Surrogate-model predictions

compound	space group	system	method	migration barrier [eV]
SiC	P63mc	Co migration by the interstitial mechanism, 4H, charge 0	surrogate r²SCAN	1.53